Learned estimates of DFT results for known or invented materials (not first-principles results).

| formula | space group | system | method | remark | result |
|---|---|---|---|---|---|
| VNbO5 | P21/c | - | ML-hybrid DFT (HSE06) | - | estimated Eg 3.3 eV |
| (11-20) hexagonal Zn3ScN3 surface | P6_3/mcm | from the bulk band edges | ML-hybrid DFT (HSE06) | - | IP 4.6 eV |
| film of TiAl (101) on rutile-type GeO2 (110) | - | - | ML-r²SCAN+rVV10 with HSE06 band edges | - | Schottky barrier Φn 0.5 eV |
| In2Sn4Te | P-3m1 | - | ML-DFT (r2SCAN) | - | shear elastic modulus 13 GPa |
| orthorhombic MgCu6In | Amm2 | - | ML-DFT (r2SCAN) | - | estimated Eg 0.0 eV |
| tetragonal SrLaNi4Ge2 | I4mm | - | ML-DFT (r2SCAN) | - | formation energy -0.5 eV atom⁻¹ |
| O18H16N4Si | C2/c | - | ML-r²SCAN+rVV10 | - | estimated Eg 3.8 eV |
| cubic CaB2O4 | Fd-3m | B(i) center, Δμ at the growth limit of lowest defect ΔHf | ML-r²SCAN with HSE06 band edges | further charges may be stable | E_form (EF at midgap) 4.2 eV |
| amorphous Sb32Ge6Te26S36 | - | - | ML-DFT (r2SCAN) | a learned potential made the glass | low-frequency dielectric constant 28 |
| amorphous Hf0.53Al0.36Ti0.11O1.487N0.222 | - | - | ML-DFT (r2SCAN) | a learned potential made the glass | low-frequency dielectric constant 17 |
| triclinic LiZnCu3SnS5 | P-1 | - | ML-GW (G₀W₀@r²SCAN) | - | estimated Eg 0.8 eV |
| film of Li (110) on CoSi (001) | - | - | ML-r²SCAN+rVV10 | this method failed a lab check | separation work 2.3 J m-2 |